Formula, Space group, Method, Result
Zr₂VSiN, R-3m, "ML-r2SCAN, quasi-harmonic to first order", mean linear thermal expansion at 300 K by r2SCAN 6.6 10⁻⁶/K
intermetallic Sc₃Ti₆Al₁₂Pd, P-1, "ML-r2SCAN, quasi-harmonic to first order", mean linear thermal expansion at 300 K by r2SCAN 10.2 10⁻⁶/K
Rb₈Ca₆Lu₆SnTe₇O₄₂, R-3, "ML-r2SCAN, quasi-harmonic to first order", mean linear thermal expansion at 300 K by r2SCAN 7.7 10⁻⁶/K
calcium platinum oxide Ca₂Pt₂O₇, Fd-3m, ML-r²SCAN, mean linear thermal expansion at 300 K 7.4 ppm/K
barium aluminum oxide BaAl₂O₄, P6₃/mcm, "ML-r2SCAN, quasi-harmonic to first order", mean linear thermal expansion at 300 K by r2SCAN 5.6 10⁻⁶/K
manganese nitride Mn₄N, Pm-3m, ML-r²SCAN, mean linear thermal expansion at 300 K 10.3 ppm/K
copper palladium selenide CuPdSe₃, P2₁/m, "ML-r2SCAN, quasi-harmonic to first order", mean linear thermal expansion at 300 K by r2SCAN 12.3 10⁻⁶/K
Ti2MoGa, F-43m, "ML-r2SCAN, quasi-harmonic to first order", mean linear thermal expansion at 300 K by r2SCAN 8.5 10⁻⁶/K
L21 Ni₂MnAl, -, ML-r²SCAN, mean linear thermal expansion at 300 K 10.7 ppm/K
intermetallic MoCr₇, R-3m, "ML-r2SCAN, quasi-harmonic to first order", mean linear thermal expansion at 300 K by r2SCAN 9.5 10⁻⁶/K
Ni₂AsTe, P-6m2, "ML-r2SCAN, quasi-harmonic to first order", mean linear thermal expansion at 300 K by r2SCAN 15.2 10⁻⁶/K
orthorhombic DyInO₃, -, ML-r²SCAN, mean linear thermal expansion at 300 K 8.6 ppm/K